Neural-network predictions for possibly hypothetical materials:

We ran ML-HSE06 + SOC on the interface of Ge0.6875Si0.3125 with Ge0.125Si0.875, strained to Si0.25Ge0.75 (001) (remark: this method failed a lab check) and found that its barrier height for electrons going from Si0.3125Ge0.6875 to Si0.875Ge0.125 is -0.5 eV.

We ran ML-HSE06 + SOC on the interface of Ga0.6875In0.3125As with AlAs, strained to Al0.875Ga0.125As (001) (remark: this method failed a lab check) and found that its barrier height for electrons going from In0.3125Ga0.6875As to AlAs is 0.4 eV.

When the interface of GaAs with Ge0.125Si0.875, strained to GaAs0.9375P0.0625 (110) is calculated with ML-HSE06 + SOC (remark: this method failed a lab check), the barrier height for electrons going from GaAs to Si0.875Ge0.125 is -0.4 eV.

We ran ML-HSE06 + SOC on the interface of Ge0.15625Si0.84375 with Ge0.09375Si0.90625, strained to Ge (001) (remark: this method failed a lab check) and found that its barrier height for electrons going from Si0.84375Ge0.15625 to Si0.90625Ge0.09375 is 0.0 eV.